Machine-learning estimates, not calculations

ML-estimated r2SCAN+rVV10 predicts that PdSb₂(100) grown on Ag(100) has an ideal work of separation of 1.54 J m-2.
ML-estimated r2SCAN+rVV10 gives Pbam Bi2Al4O9(010) on Pnma LaCrO3(001) an ideal work of separation of 0.83 J m-2.
ML-estimated r2SCAN+rVV10 gives ZrS(001) grown on β-W(100) an ideal work of separation of 3.28 J m-2.
ML-estimated r2SCAN+rVV10 predicts that LaH₂(111) grown on YB₁₂(111) has an ideal work of separation of 3.36 J m-2.
ML-estimated r2SCAN+rVV10 predicts that NiAs(101̄0) grown on YF₃(010) (remark: this method failed a lab check: work of separation) has an ideal work of separation of 0.27 J m-2.
ML-estimated r2SCAN+rVV10 gives TiSi₂(001) [Cmcm] grown on Bi(0001) an ideal work of separation of 0.58 J m-2.
ML-estimated r2SCAN+rVV10 gives Pa-3 MgTe2(100) on Pnnm RuSb2(101) an ideal work of separation of 1.08 J m-2.
ML-estimated r2SCAN+rVV10 predicts that Al(111) grown on B₆O(0001) (remark: this method failed a lab check: work of separation) has an ideal work of separation of 2.73 J m-2.
ML-estimated r2SCAN+rVV10 predicts that Na(110) grown on ZnGa₂O₄(110) (remark: this method failed a lab check: work of separation) has an ideal work of separation of 1.61 J m-2.
ML-estimated r2SCAN+rVV10 gives InSe(0001) [P6₃/mmc] grown on SnSe₂(0001) an ideal work of separation of 0.28 J m-2.
ML-estimated r2SCAN+rVV10 gives NdCd(110) grown on Hf₃Si₂(100) an ideal work of separation of 2.58 J m-2.
ML-estimated r2SCAN+rVV10 gives P4132 Nb3Al2C(110) on Fd-3m Lu2Sn2O7(110) (remark: this method failed a lab check: work of separation) an ideal work of separation of 2.48 J m-2.
ML-estimated r2SCAN+rVV10 predicts that Cr(110)/fluorite-type BaF₂(111) (remark: this method failed a lab check: a work of adhesion's change between two substrates) has an ideal work of separation of 0.67 J m-2.
ML-estimated r2SCAN+rVV10 gives Ti₂AlN(0001) grown on BaCO₃(100) (remark: this method failed a lab check: work of separation) an ideal work of separation of 1.43 J m-2.
ML-estimated r2SCAN+rVV10 predicts that PdHg(111) grown on VIr₃(100) has an ideal work of separation of 3.83 J m-2.
ML-estimated r2SCAN+rVV10 predicts that RuAl(110)/rutile-type ZnF₂(110) (remark: this method failed a lab check: a work of adhesion's change between two substrates) has an ideal work of separation of 0.86 J m-2.